Surrogate-model predictions

| Crystal | Space group | Case | Theory | Remark | Result |
|---|---|---|---|---|---|
| 2H-aluminum nitride | - | manganese–lanthanum complex (Mn_Al–La_Al) | estimated HSE06 | - | pair binding energy (positive if bound) for (La_Al-Mn_Al)[−1] from La_Al[0] + Mn_Al[−1] 0.11 eV |
| zinc-blende gallium phosphide | - | interstitial tin (Sn_i) diffusion, neutral | estimated r2SCAN | - | migration barrier 0.88 eV |
| hexagonal gallium nitride | - | copper–tungsten complex (Cu_i–W_Ga) | estimated HSE06 | shallow levels aren't counted | charge-state transition level (+3/+2) referenced to the VBM 1.21 eV |
| hafnium oxide (HfO2) | Pca21, #29 | tantalum–iron complex (Ta_Hf–Fe_Hf) | ML-predicted HSE06 | - | pair binding energy (positive if bound) for (Fe_Hf-Ta_Hf)[+3] from Fe_Hf[+1] + Ta_Hf[+1] + h⁺ -0.2 eV |
| rutile germanium dioxide | P42/mnm, #136 | tin–beryllium complex (Sn_Ge–Be_Ge) | ML-estimated HSE06 | - | pair binding energy (positive if bound) for Fermi level at the valence band maximum 0.32 eV |
| rhombohedral perovskite lanthanum aluminate | - | molybdenum–fluorine complex (Mo_La–F_O) | estimated HSE06 | - | pair binding energy (positive if bound) for (F_O-Mo_La)[0] from F_O[+1] + Mo_La[−1] 0.35 eV |
| 4H-silicon carbide | P63mc, #186 | titanium–niobium complex (Ti_C–Nb_Si) | ML-HSE06 | - | pair binding energy (positive if bound) for (Nb_Si-Ti_C)[−1] from Nb_Si[−1] + Ti_C[0] 0.72 eV |
| alpha-quartz silica | P3221, #154 | vacancy–phosphorus complex (V_Si–P_O) | estimated HSE06 | - | pair binding energy (positive if bound) for (P_O-V_Si)[0] from P_O[0] + V_Si[0] 7.64 eV |
| fcc nickel | - | V_Ni-mediated Hf_Ni diffusion | estimated r2SCAN | - | migration barrier 1.37 eV |
| diamond-cubic silicon | - | V_Si-mediated F_Si diffusion, -1 charge state | surrogate r2SCAN | - | migration barrier 1.98 eV |
| zinc-blende SiGe | F-43m, #216 | carbon–carbon complex (C_i–C_Si), modeled as an ordered alloy | estimated HSE06 | - | pair binding energy (positive if bound) for (C_Si-C_i)[0] from C_Si[0] + C_i[0] 1.35 eV |
| cubic indium phosphide | F-43m, #216 | lithium–lithium complex (Li_i–Li_In) | ML-predicted HSE06 | - | pair binding energy (positive if bound) for Fermi level at the conduction band minimum 0.99 eV |
| bulk 2H-molybdenum disulfide | - | interstitial lutetium (Lu_i) diffusion, +3 charge state | ML-r2SCAN | - | migration barrier 1.51 eV |
| 2H-WS2 | P63/mmc | Cu on W's site next to Si on W's site | ML-estimated HSE06 | - | pair binding energy (positive if bound) for Fermi level at the conduction band minimum -1.22 eV |
| rhombohedral yttrium oxyfluoride | - | interstitial platinum (Pt_i) diffusion, +2 charge state | ML-r2SCAN | - | migration barrier 1.99 eV |
| corundum (alumina) | - | germanium–aluminum complex (Ge_Al–Al_O) | ML-estimated HSE06 | - | pair binding energy (positive if bound) for neutral pair from neutral constituents 3.88 eV |
| hafnium silicate (HfSiO4) | I41/amd, #141 | hydrogen–tin complex (H_i–Sn_Hf) | surrogate HSE06 | - | pair binding energy (positive if bound) for (Sn_Hf-H_i)[+1] from Sn_Hf[0] + H_i[+1] 0.11 eV |
| zinc-blende gallium arsenide | F-43m, #216 | manganese–tin complex (Mn_i–Sn_Ga) | estimated HSE06 | - | pair binding energy (positive if bound) for (Sn_Ga-Mn_i)[+2] from Sn_Ga[+1] + Mn_i[+1] -0.27 eV |
| cuprite (cuprous oxide) | - | manganese–carbon complex (Mn_Cu–C_O) | ML-HSE06 | - | pair binding energy (positive if bound) for Fermi level at the valence band maximum 1.26 eV |
| alpha-germanium | - | fluorine–chlorine complex (F_Ge–Cl_Ge) | estimated HSE06 | - | pair binding energy (positive if bound) for (Cl_Ge-F_Ge)[+1] from Cl_Ge[+1] + F_Ge[0] 2.73 eV |
| tetragonal zirconia | - | interstitial tantalum (Ta_i) diffusion, +2 charge state | surrogate HSE06 | - | migration barrier 2.15 eV |
| zinc-blende ZnSe | - | V_Se-mediated F_Se diffusion, -1 charge state | ML-predicted r2SCAN | - | migration barrier 2.35 eV |
| IGZO (InGaZnO4) | P2/m, #10 | fluorine–lanthanum complex (F_i–La_In), modeled as an ordered alloy | ML-predicted HSE06 | - | pair binding energy (positive if bound) for Fermi level in the middle of the gap 0.57 eV |
| zinc-blende boron arsenide | - | V_B-mediated Cd_B diffusion, +2 charge state | surrogate HSE06 | - | migration barrier 3.56 eV |
| fluorite-type calcium fluoride | - | interstitial indium (In_i) diffusion, +1 charge state | ML-predicted r2SCAN | - | migration barrier 1.19 eV |
| orthorhombic nickel monosilicide | - | V_Si-mediated Cu_Si diffusion | ML-estimated r2SCAN | - | migration barrier 1.67 eV |
| diamond (carbon) | - | fluorine–tellurium complex (F_i–Te_C) | surrogate HSE06 | shallow levels aren't counted | charge-state transition level (0/−1) referenced to the VBM 4.27 eV |
| MgO | Fm-3m | Re on Mg's site next to Te on O's site | ML-predicted HSE06 | - | pair binding energy (positive if bound) for neutral pair from neutral constituents 0.81 eV |
| bixbyite yttrium oxide | - | V_O-mediated I_O diffusion, +1 charge state | ML-estimated r2SCAN | - | migration barrier 2.88 eV |
| HZO (HfZrO4) | Pc, #7 | phosphorus–indium complex (P_Hf–In_Zr), modeled as an ordered alloy | ML-predicted HSE06 | shallow levels aren't counted | charge-state transition level (+2/+1) referenced to the VBM 0.49 eV |
| β-gallium oxide | - | interstitial palladium (Pd_i) diffusion, +2 charge state | estimated HSE06 | - | migration barrier 0.84 eV |
| cubic indium oxide | - | zirconium–sulfur complex (Zr_In–S_O) | ML-predicted HSE06 | shallow levels aren't counted | charge-state transition level (+7/+5) referenced to the VBM 0.53 eV |